C21H15PSe2 (#2)
functional: ML-r2SCAN+rVV10
effective mass of electrons: 4.5 mₑ

Rh3AlS6 (#141)
functional: ML-r2SCAN+rVV10
bulk modulus K: 109 GPa

Y6Cr2B2Te6S (C2/m)
functional: ML-r2SCAN+rVV10
estimated VBM–CBM gap: 0.00 eV

I-4 ZnGa2Se4(001) on Fm-3m Cs2SnCl6(110)
functional: ML-r2SCAN+rVV10 with HSE06 band edges
ΔEv (ZnGa2Se4 relative to Cs2SnCl6): 2.98 eV

Mn2CrSbN (#121)
functional: ML-DFT (r2SCAN)
bulk modulus K: 86 GPa

GaBe2Ge2N5 (#20), boron at the germanium position
functional: an ML model of the study of a defect (r2SCAN, against HSE06's band edges)
remark: further charges may be stable
E_form (mid-gap Fermi level, growth conditions favoring the defect): 1.49 eV

PuYbRa2O6 (#225)
functional: ML-hybrid DFT (HSE06)
high-frequency relative permittivity: 4.30

C7H7AgO3S (P63)
functional: ML-r2SCAN+rVV10
estimated VBM–CBM gap: 3.25 eV

SnZnP2 (#122), antimony at the tin position
functional: an ML model of the study of a defect (r2SCAN, against HSE06's band edges)
remark: further charges may be stable
E_form (mid-gap Fermi level, growth conditions favoring the defect): 1.09 eV

crystalline TaZrN2/Al2O3 interface
functional: ML-DFT (r2SCAN)
remark: a learned potential made the glass; this method failed a lab check
effective workfunction Φ_eff: 4.53 eV

NbVS5 (P-1)
functional: ML-hybrid DFT (HSE06)
high-frequency relative permittivity: 10.5

C10H16I6In2P2 (#6)
functional: ML-r2SCAN+rVV10
effective mass of electrons: 2.46 mₑ

YScO3/LaInO3 on SrHfO3(001)
functional: an ML model of a dielectric-dependent hybrid + SOC
remark: this method failed a lab check
ΔEv (YScO3 relative to LaInO3): -0.09 eV

Nb (Im-3m), dilute Mo solute
functional: ML-DFT (r2SCAN)
enthalpy of solution from the pure element: -0.27 eV

Pt2Sm2BaH12Te (#12)
functional: ML-GW (G₀W₀@r2SCAN)
remark: 4f levels left out
estimated VBM–CBM gap: 2.19 eV

76.9SiO2·9.9Ta2O5·13.2MgO glass
functional: an ML model of a learned potential
volumetric mass density: 3.23 g/cm^3

SnSe2O6 (#14), carbon at the oxygen position
functional: ML-r2SCAN with HSE06 band edges
remark: further charges may be stable
charge-state transition level (0/−) referenced to the VBM: 3.48 eV

CdAg2GeTe4 (#121), aluminum at the germanium position, in the growth that favours it most
functional: ML-r2SCAN+rVV10 with HSE06 band edges
remark: further charges may be stable
formation energy with the Fermi level at midgap: 0.24 eV

Sr2SiGeO6 (#1), (11-1) surface, from the bulk band edges
functional: ML-hybrid DFT (HSE06)
ionization potential (IP): 7.20 eV

Ge5Sb47Se6S42 glass
functional: ML-DFT (r2SCAN)
remark: a learned potential made the glass
static relative permittivity εr: 22.7

InBi on InP(001)
functional: ML-DFT (r2SCAN)
interfacial energy per unit area (γ_int): 0.47 J m⁻²

BaMgMoO5 (P63/mmc), at 300 K
functional: ML-DFT (r2SCAN)
monoisotopic lattice thermal conductivity: 2.47 W/m-K

LaGa2/Si(111) Schottky junction, with La segregation
functional: ML-r2SCAN with HSE06 band edges
remark: this method failed a lab check
electron Schottky barrier: 0.33 eV

Ni2Zn2Hf9Gd (#12)
functional: ML-DFT (r2SCAN)
plasma frequency: 2.26 eV